monoclinic CsUO3Cl (P21/m, #11) / ML-r2SCAN / elastic shear modulus: 13.7 GPa